Estimated by a model fitted to DFT

## zinc-blende indium(III) phosphide, (Ga_P + As_P) complex
ML-estimated DFT-HSE06 results
remark: shallow levels aren't counted
transition level (4+/2+) below Ec: 1.34 eV